Surrogate-model predictions

ML-r²SCAN+rVV10 run on P4/mmm FePd(101) on P4/mmm TiAlN2(001) [rock salt (100)] finished: work of separation = 2.4 J m⁻²
ML-r²SCAN+rVV10 run on HoTl(110)/cubic C(110) junction (remark: this method failed a lab check: work of separation) finished: work of separation = 3.3 J m⁻²
ML-r²SCAN+rVV10 run on Tc(0001)/Mo(111) junction finished: work of separation = 4.6 J m⁻²
ML-r²SCAN+rVV10 run on Li3Sb(110)/HfSe3(001) junction finished: work of separation = 0.6 J m⁻²
ML-r²SCAN+rVV10 run on Cmc21 Cs2Se3(110) on Immm LiC(011) finished: work of separation = 0.3 J m⁻²
ML-r²SCAN+rVV10 run on NdCd(110)/TmIn3(110) junction finished: work of separation = 1.9 J m⁻²
ML-r²SCAN+rVV10 run on Ni3Sn4(001)/LiAlSi(110) junction (remark: this method failed a lab check: work of separation) finished: work of separation = 1.7 J m⁻²
ML-r²SCAN+rVV10 run on Ni3Sn4(100)/SmSF(001) junction (remark: this method failed a lab check: work of separation) finished: work of separation = 1.4 J m⁻²
ML-r²SCAN+rVV10 run on CuPN2(110)/YI3(0001) junction finished: work of separation = 0.3 J m⁻²
ML-r²SCAN+rVV10 run on BaCu2O2(112)/CsF(100) junction finished: work of separation = 0.5 J m⁻²
ML-r²SCAN+rVV10 run on ZrRh3(100)/Ti5Al2C3(0001) junction finished: work of separation = 5.8 J m⁻²
ML-r²SCAN+rVV10 run on TiRu(111)/Cu(110) junction finished: work of separation = 3.9 J m⁻²
ML-r²SCAN+rVV10 run on P63/mmc Ti3AlC2(0001) on F-43m SiC(110) (remark: this method failed a lab check: work of separation) finished: work of separation = 4.5 J m⁻²
ML-r²SCAN+rVV10 run on Nb3Ge(100)/NiAl(110) junction finished: work of separation = 3.3 J m⁻²
ML-r²SCAN+rVV10 run on CaI2(0001)/AlP(111)B junction finished: work of separation = 0.2 J m⁻²
ML-r²SCAN+rVV10 run on Ba2Nb5O9(001)/MoP(0001) junction finished: work of separation = 2.4 J m⁻²